| Crystal | Symmetry | Theory | Result |
|---|---|---|---|
| SnPd2Mo | P4/mmm, tetragonal | ML-r2SCAN | reflectance (dip in reflectance) 50.7 % |
| In2Sr6NF | Fm-3m, cubic | ML-r2SCAN+rVV10 | hydrostatic bulk modulus 37 GPa |